Estimated by a model fitted to DFT

ML-predicted DFT (r2SCAN) run on Ga2O3 in C2/m, diffusion of gallium-site tantalum via gallium vacancies, β-phase, -1 charge state finished: migration barrier = 2.74 eV
surrogate DFT (r2SCAN) run on GaSb in F-43m, fluorine hopping between interstitial positions, zinc-blende, -1 charge state finished: migration barrier = 0.91 eV
ML-predicted DFT (r2SCAN) run on CoSi2 in Fm-3m, diffusion of cobalt-site beryllium via cobalt vacancies, fluorite-type finished: migration barrier = 2.66 eV
ML-predicted hybrid DFT (HSE06) run on Al2O3 in C2/m, molybdenum hopping between interstitial positions, θ-phase, +3 charge state finished: migration barrier = 1.68 eV
ML-estimated DFT (r2SCAN) run on Ta in Im-3m, diffusion of tantalum-site phosphorus via tantalum vacancies, bcc finished: migration barrier = 1.06 eV
ML-predicted DFT (r2SCAN) run on ZrO2 in P2_1/c, molybdenum hopping between interstitial positions, monoclinic, +4 charge state finished: migration barrier = 2.2 eV
ML-hybrid DFT (HSE06) run on ZrSiO4 in I4_1/amd, sulfur hopping between interstitial positions, zircon-type, +2 charge state finished: migration barrier = 1.41 eV
ML-hybrid DFT (HSE06) run on Sc2O3 in Ia-3, W migration by the vacancy mechanism, bixbyite, on Sc's site, paired with a vacancy of Sc, charge 0 finished: migration barrier = 3.3 eV
ML-estimated hybrid DFT (HSE06) run on WS2 in P6_3/mmc, chromium hopping between interstitial positions, bulk 2H, neutral finished: migration barrier = 1.07 eV
ML-predicted DFT (r2SCAN) run on TiC in Fm-3m, diffusion of titanium-site magnesium via titanium vacancies, rock-salt finished: migration barrier = 4.91 eV
estimated hybrid DFT (HSE06) run on SiC in F-43m, P migration by the interstitial mechanism, 3C, charge -1 finished: migration barrier = 1.6 eV
ML-predicted DFT (r2SCAN) run on TiO2 in I41/amd, P migration by the interstitial mechanism, anatase, charge +3 finished: migration barrier = 1.73 eV
ML-hybrid DFT (HSE06) run on AlN in P6_3mc, phosphorus hopping between interstitial positions, wurtzite, +1 charge state finished: migration barrier = 1.21 eV
estimated hybrid DFT (HSE06) run on CaF2 in Fm-3m, tin hopping between interstitial positions, fluorite-type, +2 charge state finished: migration barrier = 1.73 eV
ML-hybrid DFT (HSE06) run on Y3Al5O12 in Ia-3d, As migration by the vacancy mechanism, garnet, on O's site, paired with a vacancy of O, charge -1 finished: migration barrier = 3.79 eV
ML-DFT (r2SCAN) run on AlAs in F-43m, diffusion of aluminum-site nickel via aluminum vacancies, zinc-blende, -2 charge state finished: migration barrier = 1.99 eV